Task: estimate the ML-r²SCAN+rVV10 result for a neutral Br vacancy defect in Cs17Na2V2BiBr18 (No. 225) (bromine chemical potential at its upper limit).
Answer: ΔEf 4.17 eV

Task: estimate the ML-r2SCAN result for BiZrIrO6 (2-1-16) (No. 163).
Answer: surface formation energy 0.79 J m-2